Approximate values from a learned model for real and hypothetical materials (not simulated directly).

Compound  Space group  Case  Theory  Remark  Result
junction between InxGa1−xAs (x = 0.4375) and InAs, coherently strained to (001)-oriented GaSb  -  -  ML-HSE06 + SOC  this method failed a lab check  conduction band discontinuity ΔEc (positive if higher in InAs) -0.08 eV
monoclinic molybdenum lanthanum oxide MoLa2O4  No. 15  -  ML-r2SCAN+U  -  effective mass of a hole (m*h) 3.8 m_e
MoTiZnN  Cmcm  (150) surface  ML-RPBE  -  DFT-RPBE adsorption energy E_ads of Cl -1.84 eV
triclinic magnesium gold titanium oxide Mg4AuTi5O16  No. 1  -  ML-HSE06  -  estimated bandgap energy 2.03 eV
cubic CsF(100)/rhombohedral ZnGeO3(0001)  -  -  ML-r2SCAN+rVV10 with HSE06 band edges  -  valence band discontinuity ΔEv (positive if higher in CsF) -0.84 eV
triclinic cesium mercury lead fluoride Cs2Hg2Pb3F18  No. 1  (010) slab  ML-r2SCAN  -  E_vac − E_VBM 8.86 eV
orthorhombic SrBi2Ta2O9(100)/tetragonal SnO2(100)  -  -  ML-r2SCAN+rVV10 with HSE06 band edges  -  valence band discontinuity ΔEv (positive if higher in SrBi2Ta2O9) 0.49 eV
AgMg(110) on Ti-ended CaTiO3(010) (orthorhombic perovskite type)  -  -  ML-r2SCAN+rVV10 with HSE06 band edges  -  Schottky barrier height for electrons 0.19 eV
monoclinic yttrium tantalum oxide YTaO4  No. 13  -  ML-r2SCANh  -  estimated bandgap energy 5.52 eV
hexagonal rubidium iron fluoride Rb3Fe2F9  No. 194  -  ML-r2SCAN+U and HSE06  -  static dielectric constant 6.7
monoclinic MnGa8Fe intermetallic  No. 12  -  ML-r2SCAN  -  formation energy -0.03 eV/atom
Ag2MgGeTe4  I-4  -  ML-r2SCAN  -  formation energy -0.33 eV/atom
rhombohedral Au3Rh2In12Cd2Cs  No. 166  (01-18) slab  ML-r2SCAN  -  E_vac − EF 3.68 eV
monoclinic Ga2AsPO8  No. 6  -  ML-r2SCAN  -  estimated bandgap energy 3.26 eV
CuInO2  R-3m  -  ML-r2SCAN+rVV10  -  lattice contribution to the thermal conductivity at 300 K (directional average, single isotope per element, r2SCAN + BTE) 30.5 W/(m·K)
K2Cu2(SeO3)3  P21/c  -  ML-HSE06  -  ion-clamped dielectric constant 3.09
monoclinic radium titanium oxide Ra2TiO4  No. 14  (001) slab, from the bulk band edges  ML-HSE06  -  E_vac − E_VBM 4.87 eV
triclinic Au3TeS  No. 2  -  ML-r2SCAN+rVV10  -  estimated bandgap energy 0.00 eV
SrNiGa3  Cmcm  (100) surface  ML-r2SCAN  -  E_vac − EF 3.71 eV
rhombohedral CdCl2(0001)/tetragonal BaMoO4(001)  -  -  ML-r2SCAN+rVV10 with HSE06 band edges  -  valence band discontinuity ΔEv (positive if higher in CdCl2) -0.90 eV
SrRu(YO3)2  R-3  -  ML-r2SCAN  -  estimated bandgap energy 0.49 eV
junction between Al0.25Ga0.75As0.9375Sb0.0625 and Ge, coherently strained to (110)-oriented Ge  -  -  ML-HSE06 + SOC  this method failed a lab check  conduction band discontinuity ΔEc (positive if higher in Ge) -0.16 eV
hexagonal Mg6IrIn2 intermetallic  No. 189  (0001) slab  ML-r2SCAN  -  γ_surf 0.78 J/m^2
monoclinic lutetium scandium gallium oxide LuSc7Ga8O24  No. 10  -  ML-r2SCAN  without LO-TO splitting  highest phonon wavenumber at q = 0 (without LO–TO splitting) 743 cm-1